| formula | space group | system | method | remark | result |
|---|---|---|---|---|---|
| K2Ag4Te3 | C2/m | temperature: 300 K | ML-r2SCAN | - | κ_lat without phonon-isotope scattering 0.39 W/(m·K) |
| ZnTe/MgS0.0625Se0.375Te0.5625 on InP(001) | - | - | ML-HSE06+SOC | this method failed a lab check | barrier height for holes going from ZnTe to MgS0.0625Se0.375Te0.5625 0.91 eV |
| Cl2MoCoTe3 | Cmcm | (100) surface | ML-r2SCAN | - | surface energy σ 0.08 J m⁻² |
| MgAl2GeP4 | I-42m | - | ML-r2SCAN | - | low-frequency dielectric constant 10.2 |
| junction between GaAs1−xPx (x = 0.625) and InxAl1−xP (x = 0.3125), strained to MgS0.9375Te0.0625 (110) | - | - | ML-HSE06+SOC | this method failed a lab check | barrier height for electrons going from GaAs0.375P0.625 to In0.3125Al0.6875P 0.00 eV |
| Co3Cu5 | Cmmm | - | ML-r2SCAN | - | predicted band-gap energy 0.00 eV |
| lithium dysprosium tetraphosphate (LiDyP4O12) | C2/c | - | ML-r2SCAN | - | effective mass of a hole (m*h) 14.7 mₑ |
| CdCl2·H2O | C2/m | temperature: 300 | ML-r2SCAN | - | isotope-pure κph at T = 300 K, averaged over directions (BTE, r2SCAN) 1.66 W/(m·K) |
| Nb4ReSi3 | I4/mcm | (112) surface | ML-r2SCAN | - | surface energy σ 2.37 J m⁻² |
| In6CuRu4O21 | Cmmm | - | ML-r2SCAN+U | - | shear modulus 73 GPa |
| Sc2VAlSn | P4/mmm | - | ML-r2SCAN | - | plasma frequency 2.00 eV |
| amorphous B2O3 on SiGe3 | - | - | ML-r2SCAN with hybrid band edges | a learned potential made the glass; this method failed a lab check | conduction band offset (B2O3 relative to SiGe3) 4.47 eV |
| SrBiO2Br | Cmcm | hydrogen incorporated on the oxygen sublattice (HO) | ML-DD-RSH-CAM | further charges may be stable | (0/−1) CTL above the VBM 4.18 eV |
| melt-quenched amorphous Ti0.66Hf0.17La0.17O1.92 | - | - | ML-r2SCAN | a learned potential made the glass | DC dielectric constant 27.2 |
| Ca2SiO4 | Cmmm | (010) surface | ML-r2SCAN | - | ionization energy 4.46 eV |
| crystalline Ti3Nb on amorphous ZrO2 | - | - | ML-r2SCAN | a learned potential made the glass; this method failed a lab check | effective work function of the metal on the dielectric 3.60 eV |